Surrogate-model predictions

Crystal & System & Method & Binding energy of the 0 complex [eV] \\
\hline
zinc-blende SiGe & Sb_Si-Na_i pair, an ordered alloy & ML-estimated HSE06 & 0.1 \\